Formula  Functional  Remark  Work of separation [J/m²]
Sn(100) on top of La2SiO5(−101) (X1 oxyorthosilicate type)  ML-r²SCAN+rVV10  this method failed a lab check  0.60
Mo(110) on top of WO3(010) (monoclinic tungsten trioxide type)  ML-r²SCAN+rVV10  this method failed a lab check  1.85
Ir(111) on top of Si-terminated Mo5Si3(110) (W5Si3 type)  ML-r²SCAN+rVV10  this method failed a lab check  4.34
Co(0001) on top of NiGe(111) (MnP type)  ML-r²SCAN+rVV10  this method failed a lab check  3.22
Au(111) on MgSiN2(100) (β-NaFeO2 structure)  ML-r²SCAN+rVV10  this method failed a lab check  1.55
Ni(001) on top of Ti2N(111) (anti-rutile type)  ML-r²SCAN+rVV10  this method failed a lab check  3.91
Pt(001) on top of ZrSiO4(100) (zircon type)  ML-r²SCAN+rVV10  this method failed a lab check  1.07
Mo(110) on top of TiC(001) (rock salt type)  ML-r²SCAN+rVV10  this method failed a lab check  3.95
Na(110) on LiYF4(101) (scheelite structure)  ML-r²SCAN+rVV10  this method failed a lab check  0.33
Re(0001) on C-ended Ti3AlC(001) (antiperovskite structure)  ML-r²SCAN+rVV10  this method failed a lab check  4.36
Al3Sc(111) on top of PdSi(011) (MnP type)  ML-r²SCAN+rVV10  this method failed a lab check  2.35
Be(0001) on top of Ti-terminated Ti3AlC2(0001) (312 MAX type)  ML-r²SCAN+rVV10  this method failed a lab check  4.40